Predictions of a model fitted to DFT for real and hypothetical materials (not simulated directly)

At the ML-DFT-r2SCAN level, Ba3W2N6 (space group Imm2) (remark: without LO-TO splitting) shows a highest Γ-point phonon frequency of 930 cm⁻¹. According to ML-r2SCAN+rVV10, AcAuTe2 (space group Pnma) (remark: without LO-TO splitting) has a highest Γ-point phonon frequency of 160 cm⁻¹.